Predictions of a model fitted to DFT (not simulated directly)

With ML-r²SCAN+U, we obtain for trigonal CaCrF₆K in P3̄1c an E_form of -3.5 eV/atom.
Calculations on tetragonal Ag₅Ca₃N₅Ni₂ in P4/mmm with ML-DFT-HSE06 yield an estimated energy band gap of 0.0 eV.
With ML-r²SCAN+rVV10, we obtain for non-crystalline Sb₄₅Sn₂₈Ga₂₂Al₅ (remark: a learned potential made the glass) a density of 5.9 g/cm^3.
Calculations on non-crystalline ZrO₂-Al₂O₃-CaO (18.9 mol% CaO and 11.1 mol% Al₂O₃, balance ZrO₂) with ML-r²SCAN with HSE06's shift (remark: a learned potential made the glass; this method failed a lab check) yield an estimated Tauc bandgap E_g of 5.3 eV.